Neither calculated nor measured, every value below is a machine-learned model's estimate of what the named method would find. Some random noise has been added.

For the separation energy per unit area (after relaxation, impurity kept on the side that minimizes the energy) of Co(0001)/HfO2(111) (baddeleyite structure) with 10.3 atoms of O per square nanometre between film and substrate (remark: not checked against measurements), surrogate r2SCAN yields about 0.8 J/m².
Question: For rock salt-type NaF(001) coated with In(101), with 4.4e14 atoms/cm² of O at the boundary (remark: this method failed a lab check: a work of adhesion's change between two substrates), what is the relaxed work of separation (cost per unit area of detaching the film, with the impurity on the more favourable face) in surrogate r2SCAN+rVV10? Answer: 0.39 J/m2.
With exchange and correlation described by surrogate HSE06, the defect binding energy (pair and separate parts all uncharged, positive means bound) for rutile SnO2 containing Zn at an interstitial site and the W-on-Sn substitution as nearest neighbours is 0.71 eV.
The table lists the surrogate r2SCAN film-substrate work of separation (including relaxation, with the impurity remaining on the surface where it is more stable) for the TiN(001)/LaAlO3(11-20) (rhombohedral perovskite structure) interface after the addition of S impurities at 9.9e14 cm⁻² (remark: not checked against measurements) as 0.2 J/m2.
Surrogate HSE06 binding energy (cost of moving the two defects far apart, all species neutral) for a complex of interstitial Pt and vanadium at a site normally held by Si at nearest-neighbour separation in Si: about 1.5 eV.
Note on a single Al atom replacing Si at the boundary between Si(001) and a film of YZn (remark: an idealized interface): segregation energy with surrogate r2SCAN is -1.3 eV.
Q: What is the surrogate HSE06 incremental binding energy (separate cluster and interstitial minus the combined complex, all neutral) for a single Mn interstitial bound to a monovacancy with three Te substituted in its first shell in silicon? A: 0.66 eV.
Surrogate r2SCAN | Se occupying one Ge site at the Pb/Ge(001) interface (remark: an idealized interface) | best-site segregation energy | about -2.7 eV
System: the S-on-Ge substitution immediately neighbouring one Cr atom in place of a host Si atom in SiGe (F-43m); functional: surrogate HSE06; neutral complex binding energy: about 2.6 eV.
The surrogate r2SCAN prediction for the work of separation (relaxed separated slabs minus the joined interface, per unit area, with the impurity on its preferred side) of the Ag(001)/Al-ended 211 MAX-type Ti2AlC(0001) boundary decorated with 0.18 ML of F (remark: not checked against measurements) is about 1.6 J/m2.
We report the surrogate r2SCAN+rVV10 work of separation (relaxed, with the impurity staying on whichever surface gives the lower energy) for a layer of Rh(111) on a substrate of LaPO4(010) (monazite structure) with F at an areal density of 4.6 nm^-2 sandwiched between them (remark: this method failed a lab check: a work of adhesion's change between two substrates) as about 1.3 J/m2.
The surrogate r2SCAN value of the minimum segregation energy (interface minus semiconductor interior, at the most favourable site) for interstitial Hf at the junction of TaC (rock salt) and SiGe(110) (remark: an idealized interface) is -3.2 eV.
Question: For the 1NN complex of an extra vanadium atom between lattice sites with Zn substituting for Sn in SnO (P4/nmm), what is the binding energy (energy released when two neutral defects form a neutral pair) in surrogate HSE06? Answer: 1.1 eV.
The surrogate HSE06 value of the neutral binding energy (referenced to the two isolated neutral defects, positive if pairing is favoured) for a defect pair in anatase TiO2 with one Cr atom in place of a host Ti atom next to the V_Ti defect is about 1.9 eV.
The value we adopt for the surrogate r2SCAN+rVV10 relaxed film-substrate work of separation of the Ce(001)/anti-CdI2-type Ta2C(01-12) interface with Cl at 1.8 atoms per nm² (remark: this method has passed no lab check, and failed one on pairs that react) is 3.1 J/m².
According to surrogate r2SCAN, the dopant segregation energy (best interface site relative to the semiconductor interior, negative if the interface is preferred) for In on a host lattice site at the interface between amorphous HfO2 and Si(001) (remark: an idealized interface; a learned potential made the glass) equals about -0.19 eV.
